Estimates, from a fitted model

For each compound: ML-estimated formation enthalpy [eV per atom]; ML-estimated volume per atom [Å³]; ML-estimated Debye temperature θ_D [K]; ML-estimated thermal conductivity κ [W/(m K)]; ML-estimated bulk modulus B [GPa]
Zr0.0368Hf0.8832S = -1.7 17.7 333 12.4 142
LaSm$_{4}$IO$_{7}$ = -3.6 17.6 313 1.97 92
YP$_{5}$ (#11) = -0.65 20 407 5.1 63
GaSiTe$_{3}$ = -0.30 30 184 1.06 32.9
FeISCl$_{4}$ = -0.59 29 150 1.09 12.4
Pnma LiSrN = -0.60 17.2 370 3.22 60
Tl3NdCl6 = -1.7 30 142 0.375 23.3
Mg$_{3}$Al$_{2}$(SnO$_{4}$)$_{3}$ = -2.7 10.8 571 4.84 159
TbBi$_{6}$ = -0.29 32 111 10.4 45.0
SiCu = -0.04 14.0 431 46.2 119
Al$_{0.2}$Cd$_{0.8}$O (#225) = -1.8 12.1 385 4.93 162
SnTe$_{0.87}$Cl$_{0.13}$ = -0.33 31 188 1.10 35.5
Ti$_{2}$O$_{5}$ = -3.0 11.3 648 4.70 160
Al$_{6}$Si$_{2}$Ge$_{4}$O$_{21}$ = -2.9 11.7 665 5.7 143
V$_{2}$PdAs = -0.48 14.2 327 6.9 160
EuGa3 = -0.50 21 254 10.9 56
LiAlC$_{4}$O$_{8}$ = -1.8 11.3 471 3.09 42.7
Eu$_{4}$Sc$_{3}$RhI$_{6}$O$_{7}$ = -2.7 23 201 2.04 40.6
Cmc21 KSi2N3 = -1.2 11.7 824 17.2 175
TlSe3 = -0.14 28 136 0.59 19.3
FeBrO = -1.3 18.4 234 6.9 32.6
Ba$_{2}$LiClO$_{6}$ = -1.8 13.3 357 1.93 74
Cs$_{2}$LiCaErCl$_{8}$ = -2.5 29 200 0.56 22.6
CaPb$_{2}$O$_{5}$ = -1.6 14.1 318 3.13 115
AsB$_{4}$F$_{9}$ = -2.6 14.9 191 1.95 7.9
Sr$_{3}$As$_{2}$ (#164) = -1.2 32 224 1.61 38.7
TbOF = -4.2 13.5 405 5.00 140
K$_{0.94}$Na$_{0.06}$ReO$_{4}$ = -1.9 16.9 217 1.87 22.1
Cu3CeS3 = -1.1 18.2 286 1.18 73
MnCrCl$_{5}$ = -1.5 23 237 1.45 23.2
RbFe(SeO$_{4}$)$_{2}$ = -1.2 15.4 293 2.47 32.5
Ho$_{3}$Ni$_{3}$Ge$_{4}$ = -0.8 17.4 324 10.8 114